amorphous Fe51B33Si16 by ML-DFT-r2SCAN (remark: a learned potential made the glass; the modulus is about 15% above a fully relaxed glass's) -> Young's modulus (Y) 211 GPa